Output of a DFT surrogate

Formula  Space group  System  Method  Remark  Result
cubic Rh$_{2}$LiAs  Fm$\bar{3}$m, #225  (110)-oriented surface  ML-DFT (r2SCAN)  -  surface energy 1.2 J/m^2
F-43m InP(110) on R-3 CrCl3(0001)  -  -  ML-r2SCAN+rVV10  this method failed a lab check  interfacial work of separation 0.2 J/m^2
Se in Cu at 400 K  -  -  ML-DFT (r2SCAN)  -  grain-boundary segregation free energy ΔG$_{seg}$ -0.9 eV
orthorhombic LiNH$_{2}$  Fddd, #70  -  ML-DFT (r2SCAN)  -  effective mass of holes 2.2 m0
cubic Mo  Im$\bar{3}$m, #229  dilute-limit Sn incorporation  ML-DFT (r2SCAN)  -  enthalpy of solution from the pure element 0.6 eV
rhombohedral In$_{13}$GdO$_{21}$  R3, #146  -  ML-hybrid DFT (HSE06)  -  predicted E$_{g}$ 2.7 eV
antifluorite K$_{2}$S(110) on a cubic CsPbBr$_{3}$(100) substrate  -  -  ML-r2SCAN+rVV10 with HSE06 band edges  -  valence band offset ΔE$_{v}$ (positive if lower in CsPbBr$_{3}$) -0.8 eV
amorphous SiO$_{2}$/HfO$_{2}$ stack with an oxide layer whose cations are 50% actinium and 50% thulium  -  -  ML-DFT (r2SCAN)  a learned potential made the glass; this method failed a lab check; the HfO2 is largely crystalline  threshold voltage shift ΔV$_{th}$ -0.43 V
NbPd$_{3}$ on top of 3C-SiC(110)  -  -  ML-DFT (r2SCAN)  -  specific interface energy γ$_{i}$ 1.8 J/m^2
HfN(100) contact to monolayer WSe$_{2}$  -  -  ML-r2SCAN+rVV10  -  rigid work of separation 1.1 J/m^2
orthorhombic AgLuBaTe$_{3}$  Cmcm, #63  -  ML-r2SCAN+D4  -  predicted E$_{g}$ 1.0 eV
crystalline WAlC$_{2}$ deposited on a-ZrO$_{2}$  -  -  ML-DFT (r2SCAN)  a learned potential made the glass  unrelaxed work of adhesion 2.1 J/m^2
orthorhombic Sn$_{7}$Ru$_{2}$Ba$_{3}$  Cmmm, #65  (100)-oriented surface  ML-DFT (r2SCAN)  -  surface energy 0.6 J/m^2
monoclinic BiCo$_{4}$Fe$_{2}$SbO$_{12}$  P2$_{1}$/c, #14  -  ML-r2SCAN+U  without LO-TO splitting  highest phonon wavenumber at q = 0 (without LO–TO splitting) 703 cm⁻¹
rhombohedral K$_{3}$B$_{6}$O$_{10}$Br  R3m, #160  -  ML-r2SCAN+rVV10  -  effective mass of electrons 0.6 m0
monoclinic Zn$_{2}$MgO$_{3}$  Cc, #9  -  ML-DFT (r2SCAN)  -  effective mass of holes 2.2 m0